Ni3Ga7O13I in F-43c
functional: ML-r2SCAN+U
vibrational free energy at 50 K: 67.0 meV atom⁻¹

HfTaV4Co4B4 in P-1
functional: ML-DFT-r2SCAN
vibrational free energy at 50 K: 59.5 meV atom⁻¹